# ML estimates for possibly hypothetical materials (not calculations)

Ca3Se2O [Immm], (010) slab, from the bulk band edges by ML-HSE06 => ionization potential (IP) 4.91 eV
Ca2BaO3 [Immm], (121) slab, from the bulk band edges by ML-HSE06 => ionization potential (IP) 4.35 eV
PtNi2O4 [Pbam], (110) slab, from the bulk band edges by ML-r2SCAN => ionization potential (IP) 5.51 eV
SnBiCsTe3 [P21/m], (10-2) slab, from the bulk band edges by ML-r2SCAN+rVV10 => ionization potential (IP) 4.23 eV
Pb2MoZn2Mn2O10 [C2], (10-1) slab, from the bulk band edges by ML-r2SCAN+U => ionization potential (IP) 5.31 eV
Cs3P [P63/mmc], (10-10) slab, from the bulk band edges by ML-HSE06 => ionization potential (IP) 1.87 eV
Li2GeO6H6 [P21/c], (011) slab, from the bulk band edges by ML-r2SCAN => ionization potential (IP) 6.62 eV
Ra2V2O7 [P21/c], (10-1) surface, from the bulk band edges by ML-r2SCAN => ionization potential (IP) 6.74 eV